Machine-learning estimates, not calculations

[ML-HSE] β-Si3N4 (P63/m), O on N's site next to Se on N's site: association energy (positive means attraction) for neutral defects = 2.35 eV
[surrogate HSE] HfO₂ (Pca2₁), K–H complex (Kᵢ–Hᵢ): association energy (positive means attraction) for Hᵢ[+] + Kᵢ[+] -> (Hᵢ-Kᵢ)[2+] = -0.05 eV
[ML-estimated HSE] sapphire (Al₂O₃), vacancy–W complex (v_O–W_Al) (remark: shallow levels aren't counted): (0/-) thermodynamic transition level below the conduction band edge = 2.03 eV
[surrogate r²SCAN] wurtzite AlN, Mnᵢ diffusion, +3 charge state: migration barrier = 2.19 eV
[ML-HSE] ordered Hf₀.₅Zr₀.₅O₂ (Pc), La–Ga complex (La_Zr–Ga_Zr), modeled as an ordered alloy: association energy (positive means attraction) for Ga_Zr[+] + La_Zr[+] -> (Ga_Zr-La_Zr)[2+] = 1.1 eV
[ML-r²SCAN] zinc-blende ZnTe, Taᵢ diffusion, +2 charge state: migration barrier = 1.45 eV
[ML-HSE] C (Fd-3m), B on C's site next to interstitial F (remark: shallow levels aren't counted): (-/2-) thermodynamic transition level above the valence band edge = 1.68 eV
[ML-HSE] cubic Y2O3 (Ia-3), Ca on Y's site next to interstitial Cl: association energy (positive means attraction) for Ca_Y[-] + Clᵢ[+] -> (Ca_Y-Clᵢ)[0] = 0.7 eV
[ML-predicted HSE] α-GaN, Ti–Li complex (Ti_Ga–Li_Ga) (remark: shallow levels aren't counted): (0/-) thermodynamic transition level above the valence band edge = 0.71 eV
[ML-predicted HSE] 4H-SiC (P63mc), N on C's site next to interstitial Cu (remark: shallow levels aren't counted): (2+/0) thermodynamic transition level above the valence band edge = 1.9 eV
[ML-estimated HSE] zircon-type ZrSiO₄, vacancy–Ga complex (v_O–Ga_Si): association energy (positive means attraction) for Ga_Si[-] + v_O[0] -> (Ga_Si-v_O)[-] = 0.78 eV
[surrogate HSE] zinc-blende InP (F-43m), Li–Ta complex (Liᵢ–Ta_In) (remark: shallow levels aren't counted): (3+/2+) thermodynamic transition level above the valence band edge = 0.62 eV
[surrogate HSE] bixbyite In2O3 (Ia-3), B on In's site next to Si on In's site (remark: shallow levels aren't counted): (3+/2+) thermodynamic transition level above the valence band edge = 0.14 eV
[ML-HSE] zinc-blende Si₀.₅Ge₀.₅, N–As complex (N_Ge–As_Si), modeled as an ordered alloy: association energy (positive means attraction) for As_Si[+] + N_Ge[-] -> (As_Si-N_Ge)[0] = 1.26 eV
[ML-predicted r²SCAN] rock-salt MgO, Mn–vacancy pair moving on the Mg sublattice, -2 charge state: migration barrier = 2.04 eV
[ML-estimated HSE] quartz (SiO₂) (P3₂21), Be–F complex (Beᵢ–F_O) (remark: shallow levels aren't counted): (3+/+) thermodynamic transition level above the valence band edge = 2.37 eV
[surrogate HSE] 2H-WS2 (P63/mmc), K on W's site next to interstitial vanadium (V, which isn't a vacancy): association energy (positive means attraction) for K_W[2-] + vanadiumᵢ[+] -> (K_W-vanadiumᵢ)[-] = 2.58 eV
[ML-estimated HSE] rhombohedral LaAlO3 (R-3c), Na on Al's site next to O on La's site (remark: shallow levels aren't counted): (-/2-) thermodynamic transition level above the valence band edge = 2.64 eV
[ML-predicted HSE] diamond cubic Si (Fd-3m), Li–Li complex (Liᵢ–Liᵢ): association energy (positive means attraction) for neutral defects = -0.03 eV
[ML-HSE] bixbyite Sc₂O₃, W–Sn complex (W_Sc–Sn_Sc) (remark: shallow levels aren't counted): (3+/2+) thermodynamic transition level above the valence band edge = 2.82 eV
[ML-predicted r²SCAN] TiSi2 (Fddd), As migration by the vacancy mechanism, C54, on Ti's site, paired with a vacancy of Ti: migration barrier = 3.94 eV
[ML-predicted r²SCAN] LiTaO3 (R3c), As migration by the interstitial mechanism, rhombohedral, charge -1: migration barrier = 0.76 eV
[ML-r²SCAN] orthorhombic Si₂N₂O, Fᵢ diffusion, +1 charge state: migration barrier = 1.26 eV
[ML-estimated r²SCAN] rutile GeO₂, Bᵢ diffusion, +1 charge state: migration barrier = 1.29 eV
[ML-predicted HSE] A-type La₂O₃, F–Ga complex (Fᵢ–Ga_La): association energy (positive means attraction) for Ga_La[+] + Fᵢ[0] -> (Ga_La-Fᵢ)[+] = 0.63 eV
[ML-HSE] InGaZnO4 (P2/m), As on Zn's site next to Zn on Ga's site, an ordered alloy: association energy (positive means attraction) for As_Zn[3+] + Zn_Ga[-] -> (As_Zn-Zn_Ga)[2+] = 1.15 eV
[ML-predicted HSE] zinc-blende GaP (F-43m), vanadium at an interstitial site adjacent to a P interstitial: association energy (positive means attraction) for neutral defects = 2.18 eV
[estimated r²SCAN] diamond-cubic Ge, vanadium–vacancy pair moving on the Ge sublattice, +2 charge state: migration barrier = 1.49 eV
[ML-HSE] baddeleyite (ZrO₂), Li–Si complex (Liᵢ–Si_O) (remark: shallow levels aren't counted): (5+/3+) thermodynamic transition level above the valence band edge = 2.68 eV